ML estimates for materials that may not exist.

Task: estimate the ML-r2SCAN result for Gd2BBr (P63/mmc).
Answer: enthalpy of formation -0.91 eV atom⁻¹